Rough figures, taken from calculations and perturbed at random

Formula  Symmetry  Case  Method  Remark  Result
sapphire (Al2O3)  -  first-neighbour pair formed by the O_i defect and Ge substituting for Al  approximate HSE06  -  defect-pair binding energy for Ge_Al(-1) + O_i(-2) → Ge_Al–O_i(-3) 0.27 eV
zinc-blende SiC  -  complex of Al occupying one Si site and a single Al atom replacing Si at nearest-neighbour separation  approximate HSE06  -  binding energy (positive if they attract) (Fermi level at mid-gap) -0.48 eV
HfO2  Pca21  Al on Hf moving with a neighbouring V_Hf, q = -5, polar orthorhombic  approximate r2SCAN  The guest and the vacancy have formal charges of one sign, so they may repel, and be kept together only by the definition  energy barrier for diffusion (excluding formation) (along [0 0 1]) 2.71 eV